Output of a DFT surrogate for real and hypothetical materials (not first-principles results)

Calculations on La2Si4In3 [C2/m] with ML-r2SCAN yield a shear elastic modulus of 29.2 GPa.

Calculations on P213 CoSi(100) on Pmmn Cu3Al(100) with ML-r2SCAN+rVV10 (remark: this method failed a lab check) yield an interface separation energy of 3.04 J/m².

Calculations on potassium platinum arsenide (K4PtAs2) [R-3m] with ML-r2SCAN yield a static k value of 9.9.

Calculations on C6H14N4 [P2_1/c] with ML-r2SCAN+rVV10 yield a ΔEf of -0.12 eV per atom.

Calculations on gadolinium lutetium oxide (Gd3LuO6) [Cmc2_1] (at a temperature of 300 K) with ML-r2SCAN yield a phonon thermal conductivity of the isotopically pure crystal of 4.3 W/mK.

With ML-r2SCAN, we obtain for barium copper nickel fluoride (Ba8Cu3NiF24) [Cmce] an electron effective mass m* of 24.2 mₑ.

With ML-r2SCAN with HSE06's shift, we obtain for a-Al25.8Zr9.7Si6.8O29.4N28.2 (remark: a learned potential made the glass; this method failed a lab check) an estimated optical band gap (Tauc) of 3.81 eV.

With ML-r2SCAN, we obtain for NiRhPtZn [I-4m2] a ħω_p of 5.51 eV.